Surrogate-model predictions

ML-estimated r2SCAN+rVV10 predicts that P4/mmm MnGa(001) on P4/mmm FePt(101) has a work of separation of 4.35 J/m².